{"compound": "melt-quenched amorphous Nb–Ge–O (18.7 at.% Nb, 11.5 at.% Ge and 69.8 at.% O)", "method": "ML-r2SCAN+rVV10", "remark": "a learned potential made the glass", "elastic modulus [GPa]": 57}
{"compound": "tetragonal SrPd2Ge2", "space_group": "I4/mmm", "method": "ML-DFT-r2SCAN", "average linear thermal expansivity at room temperature [10⁻⁶/K]": 16}
{"compound": "layered antiperovskite Na4OI2(100)", "system": "from the bulk band edges", "method": "ML-DFT-HSE06", "ionization potential (IP) [eV]": 5.1}
{"compound": "VB on AlAs(001)", "method": "ML-DFT-r2SCAN", "interfacial energy σ [J/m²]": 2.4}
{"compound": "AlSb(001) covered by CaSi", "method": "ML-r2SCAN with HSE06 band edges", "remark": "this method failed a lab check", "n-type Schottky barrier [eV]": 0.7}
{"compound": "Zr2N2S(0001) (P63/mmc) grown on B6O(01-12) (R-3m)", "method": "ML-r2SCAN+rVV10", "remark": "this method failed a lab check", "work of separation (WoS) [J/m²]": 2.6}
{"compound": "Pb2WO5", "space_group": "C2/m", "method": "ML-DFT-r2SCAN", "static dielectric constant": 19}
{"compound": "trigonal Ba3Sn4Ga2", "space_group": "P3m1", "method": "ML-DFT-r2SCAN", "shear elastic modulus [GPa]": 26}
{"compound": "tetragonal Li2Ag8Ge5Mg5S20(123)", "space_group": "I-4", "method": "ML-DFT-r2SCAN", "ionization potential (IP) [eV]": 5.8}
{"compound": "AlGaN2(0001) covered by HfB2", "method": "ML-r2SCAN with HSE06 band edges", "remark": "this method failed a lab check", "n-type Schottky barrier [eV]": 2.4}
{"compound": "GdNdO3", "space_group": "R-3", "method": "ML-DFT-r2SCAN", "remark": "without LO-TO splitting", "highest Γ-point phonon frequency [cm^-1]": 555}
{"compound": "orthorhombic Ba2Sb2O5", "space_group": "Pnma", "method": "ML-DFT-r2SCAN", "mh* [mₑ]": 1.4}
{"compound": "GeTe(100) (Fm-3m)/ZnAl2S4(100) (Fd-3m) heterointerface, coincidence cell 2", "method": "ML-r2SCAN+rVV10 with HSE06 band edges", "VBO (film − the substrate) [eV]": 2.7}
{"compound": "melt-quenched amorphous Sc–W–Zr–O (12.8 at.% Sc, 10.5 at.% W, 8.6 at.% Zr and 68.1 at.% O)", "method": "ML-r2SCAN with HSE06's shift", "remark": "a learned potential made the glass; this method failed a lab check", "predicted Tauc band gap [eV]": 4.3}
{"compound": "tetragonal Ba2SrO3", "space_group": "P4/mbm", "method": "ML-r2SCAN+rVV10", "remark": "without LO-TO splitting", "highest Γ-point phonon frequency [cm^-1]": 383}
{"compound": "orthorhombic LiMgIrO4", "space_group": "Imma", "method": "ML-DFT-r2SCAN", "static dielectric constant": 12}